Estimates for ideal, clean interfaces

CoGe₂(111) (Cmce) on Hf₅Ge₃(101̄0) (P6₃/mcm)
functional: estimated r²SCAN+rVV10
work of separation: 3.4 J/m²